CaCoF5 (C2/c) by ML-HSE06, on the structure from r2SCAN+U → optical permittivity ε$_{opt}$ 2.26
film of Al$_{3}$Mo on alumina, interfacial oxygen 4.5 nm⁻² by ML-r²SCAN (remark: a learned potential made the glass; this method failed a lab check) → effective work function 3.77 eV